Machine-learning estimates, not calculations

CsCl-type HoRh(100)/tetragonal Nb$_3$B$_2$(111) junction
functional: estimated r2SCAN+rVV10
work of separation W$_{sep}$: 4.7 J/m^2

P21/c Co2Al9(001) on P42/mnm CrO2(110)
functional: estimated r2SCAN+rVV10
work of separation W$_{sep}$: 3.1 J/m^2

P213 CoSi(110) on Imma Zn2SnO4(010) [spinel (110)]
functional: estimated r2SCAN+rVV10
remark: this method failed a lab check: work of separation
work of separation W$_{sep}$: 3.5 J/m^2

cubic LaPb$_3$(100)/tetragonal PtS(101) junction
functional: estimated r2SCAN+rVV10
remark: this method failed a lab check: work of separation
work of separation W$_{sep}$: 2.1 J/m^2

P63/mmc Tc(10-10) on R-3c LaAlO3(01-12)
functional: estimated r2SCAN+rVV10
remark: this method failed a lab check: work of separation
work of separation W$_{sep}$: 1.6 J/m^2

cubic Mo$_3$Ge(100)/tetragonal YSi$_2$(001) junction
functional: estimated r2SCAN+rVV10
work of separation W$_{sep}$: 3.5 J/m^2

orthorhombic Cu$_3$Ge(001)/cubic Mg$_3$NF$_3$(100) junction
functional: estimated r2SCAN+rVV10
remark: this method failed a lab check: work of separation
work of separation W$_{sep}$: 1.2 J/m^2

B1 NdS(100)/delafossite PtCoO$_2$(01$\bar{1}$2) junction
functional: estimated r2SCAN+rVV10
work of separation W$_{sep}$: 2.3 J/m^2

Mg₂NF (100) covered by LiCoO₂ (101̄4)
functional: estimated r2SCAN+rVV10
work of separation W$_{sep}$: 1.1 J/m^2

CrB-type NiB(110)/hexagonal LiPd(10$\bar{1}$1) junction
functional: estimated r2SCAN+rVV10
work of separation W$_{sep}$: 2.7 J/m^2

orthorhombic YSi(010)/fcc Cu(110) junction
functional: estimated r2SCAN+rVV10
work of separation W$_{sep}$: 2.5 J/m^2

Im-3m Mo(100) on I-4 Ni3P(110)
functional: estimated r2SCAN+rVV10
work of separation W$_{sep}$: 4 J/m^2

Na(110)/VB(111) (CrB type) interface
functional: estimated r2SCAN+rVV10
remark: this method has passed no lab check, and failed one on pairs that react
work of separation W$_{sep}$: 1.3 J/m^2

I4/mmm MoSi2(110) on P-3m1 PtSe2(0001)
functional: estimated r2SCAN+rVV10
work of separation W$_{sep}$: 1 J/m^2

Fd-3m MgRh2O4(110) on Ima2 Ca2Ga2O5(010)
functional: estimated r2SCAN+rVV10
work of separation W$_{sep}$: 1.7 J/m^2

Be(0001)/Sc$_2$Si$_2$O$_7$(110) (thortveitite type) interface
functional: estimated r2SCAN+rVV10
remark: this method failed a lab check: a work of adhesion's change between two substrates
work of separation W$_{sep}$: 0.8 J/m^2

cubic RbF(100)/kesterite-type Cu$_2$ZnGeTe$_4$(001) junction
functional: estimated r2SCAN+rVV10
work of separation W$_{sep}$: 0.5 J/m^2

Pm-3m Fe4N(111) on Im-3m Ta(110)
functional: estimated r2SCAN+rVV10
work of separation W$_{sep}$: 4.8 J/m^2

Fd-3m ZrMo2(111) on R-3m Ba2PCl(0001)
functional: estimated r2SCAN+rVV10
remark: this method failed a lab check: work of separation
work of separation W$_{sep}$: 1 J/m^2

cubic Laves phase MgCu$_2$(110)/rhombohedral PtTe(0001) junction
functional: estimated r2SCAN+rVV10
work of separation W$_{sep}$: 1.6 J/m^2

Ag(001)/LiNbO$_3$(11$\bar{2}$0) (lithium niobate type) interface
functional: estimated r2SCAN+rVV10
remark: this method failed a lab check: a work of adhesion's change between two substrates
work of separation W$_{sep}$: 0.7 J/m^2

Be(0001)/SrHfO$_3$(001) (orthorhombic perovskite type) interface
functional: estimated r2SCAN+rVV10
remark: this method failed a lab check: a work of adhesion's change between two substrates
work of separation W$_{sep}$: 1.4 J/m^2

hexagonal Li$_3$As(10$\bar{1}$0)/trigonal Ag$_2$BaS$_2$(0001) junction
functional: estimated r2SCAN+rVV10
work of separation W$_{sep}$: 1.2 J/m^2

I41/amd WB(001) on P21/c TaON(100)
functional: estimated r2SCAN+rVV10
remark: this method failed a lab check: work of separation
work of separation W$_{sep}$: 1.6 J/m^2

hexagonal YSi$_2$(10$\bar{1}$1)/cubic PbTiO$_3$(110) junction
functional: estimated r2SCAN+rVV10
remark: this method failed a lab check: work of separation
work of separation W$_{sep}$: 1.7 J/m^2

orthorhombic FeAl$_6$(001)/cubic Fe(110) junction
functional: estimated r2SCAN+rVV10
work of separation W$_{sep}$: 4 J/m^2

monoclinic CuAl(001)/monoclinic Al$_2$O$_3$(100) junction
functional: estimated r2SCAN+rVV10
remark: this method failed a lab check: work of separation
work of separation W$_{sep}$: 0.9 J/m^2

Fm-3m Fe3Si(111) on R-3m Bi2GeTe4(0001)
functional: estimated r2SCAN+rVV10
remark: this method failed a lab check: work of separation
work of separation W$_{sep}$: 1.5 J/m^2

I4/mmm NbGa3(001) on Fm-3m Au(100)
functional: estimated r2SCAN+rVV10
work of separation W$_{sep}$: 2.8 J/m^2

face-centered cubic Au(110)/tetragonal SrHCl(001) junction
functional: estimated r2SCAN+rVV10
remark: this method failed a lab check: work of separation
work of separation W$_{sep}$: 0.5 J/m^2

orthorhombic Ag$_3$PS$_4$(100)/β-BiF$_3$(010) junction
functional: estimated r2SCAN+rVV10
work of separation W$_{sep}$: 0.4 J/m^2

cubic Si(100)/cubic BaSe(100) junction
functional: estimated r2SCAN+rVV10
work of separation W$_{sep}$: 0.7 J/m^2